Estimated by a model fitted to DFT

compound  space group  case  theory  remark  result
rutile TiO₂  P4₂/mnm  Feᵢ migration, triply positive  ML-estimated HSE  -  migration barrier 1.06 eV
alpha-quartz SiO2  P3221  Sn on Si's site next to interstitial K  ML-estimated HSE  -  binding energy Eb (> 0 is attractive) for (Sn_Si-Kᵢ)⁺ from Sn_Si⁰ + Kᵢ⁺ 0.22 eV
monoclinic Ga₂O₃  -  zinc incorporated on the gallium sublattice next to a fluorine interstitial defect  estimated HSE  -  binding energy Eb (> 0 is attractive) for neutral pair from neutral constituents 0.66 eV
rutile GeO2  P42/mnm  Sb on Ge's site next to interstitial K  ML-estimated HSE  shallow levels aren't counted  transition level (0/2+) below Ec 0.06 eV
bixbyite In₂O₃  -  molybdenum incorporated on the indium sublattice next to molybdenum incorporated on the indium sublattice  ML-predicted HSE  -  binding energy Eb (> 0 is attractive) for neutral pair from neutral constituents -0.67 eV
h-BN  P63/mmc  I on N's site next to Ta on B's site  estimated HSE  -  binding energy Eb (> 0 is attractive) for (I_N-Ta_B)²⁻ from I_N⁰ + Ta_B²⁻ 2.8 eV
Ge  -  substitutional gallium impurity next to a carbon interstitial defect  ML-HSE  -  binding energy Eb (> 0 is attractive) for (Ga_Ge-Cᵢ)⁺ from Ga_Ge⁻ + Cᵢ⁺ + h⁺ 0.81 eV
4H-SiC  -  gallium incorporated on the silicon sublattice next to a potassium interstitial defect  surrogate HSE  -  binding energy Eb (> 0 is attractive) for (Ga_Si-Kᵢ)⁰ from Ga_Si⁻ + Kᵢ⁺ 0.68 eV